Estimated by a model fitted to DFT

{"compound": "P4/mmm PdHg(111) on Fm-3m InTe(111)", "method": "ML-r2SCAN+rVV10", "work of separation per unit area [J m⁻²]": 1.7}
{"compound": "film of CuAl2(211) (I4/mcm) on CoPt(101) (P4/mmm)", "method": "ML-r2SCAN+rVV10", "work of separation per unit area [J m⁻²]": 3.7}
{"compound": "film of Bi(0001) (R-3m) on CaF2(110) (Fm-3m)", "method": "ML-r2SCAN+rVV10", "remark": "this method failed a lab check: work of separation", "work of separation per unit area [J m⁻²]": 0.3}
{"compound": "Fd-3m LaPt2(111) on P63/mmc AuSn(0001)", "method": "ML-r2SCAN+rVV10", "work of separation per unit area [J m⁻²]": 2.9}
{"compound": "film of LaAsTe(101) (Pnma) on Ba2ZrO4(001) (I4/mmm)", "method": "ML-r2SCAN+rVV10", "work of separation per unit area [J m⁻²]": 0.8}
{"compound": "film of PdCu3(110) (Pm-3m) on TiAl(101) (P4/mmm)", "method": "ML-r2SCAN+rVV10", "work of separation per unit area [J m⁻²]": 3.9}
{"compound": "film of Gd2BiO2(001) (I4/mmm) on NiB(110) (Cmcm)", "method": "ML-r2SCAN+rVV10", "work of separation per unit area [J m⁻²]": 3}
{"compound": "film of CuS2(100) (Pa-3) on AgAlS2(101) (I-42d)", "method": "ML-r2SCAN+rVV10", "remark": "this method failed a lab check: work of separation", "work of separation per unit area [J m⁻²]": 0.4}